Estimated by a model fitted to DFT

With ML-predicted HSE06, we obtain for interstitial W with charge 0 in SiC (3C) a migration barrier of 2.28 eV. Calculations on Pt migration by the interstitial mechanism in ZrSiO4 (I41/amd) (zircon-type, charge +1) with ML-predicted r2SCAN yield a migration energy of 0.69 eV. With ML-estimated r2SCAN, we obtain for interstitially diffusing La in charge state +1 in silicon a kinetic barrier to long-range diffusion of 1.33 eV. Calculations on Zn_N + V_N complex in WC-type TaN with surrogate r2SCAN yield an energy barrier for diffusion (excluding formation) of 4.79 eV.